In the case of Na0.6K0.4B3P2S10 (I41/a), the room-temperature ML-estimated band gap is 3.06 eV. In the case of Cd2.8In0.2As2, the room-temperature ML-estimated band gap is 0.27 eV. In the case of Cs₂CoSe₂, the room-temperature ML-estimated conductivity effective mass of electrons is 4.7 m₀. In the case of TlGa, the room-temperature ML-estimated melting point is 430 kelvin. In the case of La₂Sc₅P₇, the room-temperature ML-estimated melting point is 2200 kelvin. In the case of FeCr2O5, the room-temperature ML-estimated formation enthalpy is -2.09 eV/atom. In the case of Nb₅MoC₆, the room-temperature ML-estimated Young's modulus is 420 gigapascals. In the case of CaMn₃Ti₄O₁₂, the room-temperature ML-estimated band gap is 2.40 eV. In the case of CaPd₃Al₇, the room-temperature ML-estimated Debye temperature is 408 K. In the case of SnFeAg₂Se₄, the room-temperature ML-estimated melting point is 1100 kelvin. In the case of Ca4BiB3O10, the room-temperature ML-estimated zero-frequency dielectric constant is 21.8. In the case of TeSb₄, the room-temperature ML-estimated formation enthalpy is -0.10 eV/atom.